Output of a DFT surrogate for possibly hypothetical materials.

Ga12In3Mg [P4/mmm] was studied in ML-DFT-HSE06, where its estimated VBM–CBM gap equals 0.0 eV.

Within an ML model of a dielectric-dependent hybrid + spin-orbit coupling, AgNbO3/LaGa0.25Sc0.75O3 on Ba0.5Pb0.5TiO3(001) (remark: this method failed a lab check) is found to have a conduction-band edge of LaGa0.25Sc0.75O3 above that of AgNbO3 of 3.4 eV.

Within ML-DFT-PBEsol, the (0001) surface of V3AsSe3 [P6_3/m] is found to have a surface energy σ of 0.8 J m-2.

Within ML-DFT-r2SCAN, Re7Fe [P3] is found to have a modulus of elasticity in shear of 164 GPa.

Within ML-r2SCAN+rVV10 with HSE06 band edges, Ga(010) bonded to CeO2(110) (fluorite structure) is found to have an n-SBH of 0.7 eV.

Within ML-DFT-r2SCAN, LaAsS3 [Pna21] is found to have a hole effective mass m_p* of 0.7 mₑ.

Within ML-DFT-HSE06, Mn substituting for Mg in BaMgTe2 [Pnma] (remark: further charges may be stable) is found to have an ε(−1/0) − E_v of 1.8 eV.

Within ML-HSE06 + spin-orbit coupling, InAs0.75Sb0.25/Al0.9375Ga0.0625Sb on InAs0.9375P0.0625(001) (remark: this method failed a lab check) is found to have a conduction-band edge of Al0.9375Ga0.0625Sb above that of InAs0.75Sb0.25 of 1.3 eV.

The (001) surface of LaLuCr2Ru2O12 [P-1] (from the bulk band edges) was studied in ML-DFT-r2SCAN, where its IP equals 5.1 eV.

the orthorhombic perovskite YScO3(100)/monoclinic HfO2(10-1) heterojunction, fit 2 was studied in ML-r2SCAN+rVV10 with HSE06 band edges, where its valence-band edge of YScO3 above that of HfO2 equals -0.3 eV.

Within ML-r2SCAN+rVV10 with HSE06 band edges, monolayer WSe2 on IrTe2 (remark: this method failed a lab check) is found to have an n-SBH of 1.2 eV.

N substituting for Te in CdInSbTe [R3m] was studied in ML-r2SCAN+rVV10 with HSE06 band edges (remark: further charges may be stable), where its ε(−1/0) − E_v equals 0.0 eV.

Al7VF6 [R3m] was studied in ML-DFT-r2SCAN, where its intraband plasma frequency equals 2.3 eV.

The (331) surface of BaGdHg2 [Fm-3m] was studied in ML-DFT-r2SCAN, where its surface energy σ equals 0.6 J m-2.

Within an ML model of a learned potential, melt-quenched amorphous 31.6Al2O3–53.9SiO2–14.5TiO2 (mol%) is found to have a mass density ρ_m of 2.6 g/cc.

The (211) surface of Sr4Ti4CN7 [P-42m] was studied in ML-RPBE, where its adsorption energy of atomic nitrogen at the GGA-RPBE level equals -0.7 eV.

Within ML-DFT-r2SCAN, BaLi2S2 [I4/mmm] is found to have a hole effective mass m_p* of 0.9 mₑ.

Tm substituting for Te in MgSnTeO6 [P2_12_12] was studied in ML-DD-RSH-CAM (remark: further charges may be stable; 4f levels left out), where its ε(0/+1) − E_v equals 1.7 eV.

Within ML-DFT-r2SCAN, the (001) surface of Mn5B2S [I4/mcm] is found to have a WF of 4.4 eV.

hexagonal Dy(10-10)/orthorhombic TaVO5(100) was studied in ML-r2SCAN+rVV10 with HSE06 band edges (remark: this method failed a lab check; 4f levels left out), where its n-SBH equals 0.0 eV.

monoclinic MoO2(10-1)/tetragonal K2MgH4(001) was studied in ML-r2SCAN+rVV10 with HSE06 band edges (remark: this method failed a lab check), where its n-SBH equals 4.3 eV.

The (10-1) surface of LaIrO4 [P2_1/c] (from the bulk band edges) was studied in ML-DFT-r2SCAN, where its IP equals 5.3 eV.

MgZn2As2 [P-3m1] was studied in ML-DFT-r2SCAN, where its incompressibility equals 69 GPa.

a crystalline Ru3Sc gate electrode on a-HfO2 was studied in ML-DFT-r2SCAN (remark: a learned potential made the glass), where its ideal work of separation with unrelaxed surfaces equals 3.6 J m-2.